Estimates, from a fitted model

# ML-estimated formation enthalpy [eV per atom]
LaAl1.1Ni3.9: -0.49
orthorhombic N2Sc [Cmcm, no. 63]: -1.16
monoclinic K2MoO3 [P21/c, no. 14]: -1.98
Sb4Li12S13: -1.07
Al0.4Sc0.6N: -1.90
PdC12: 0.19
KW3ICl18: -0.99
Nd5N3: -1.26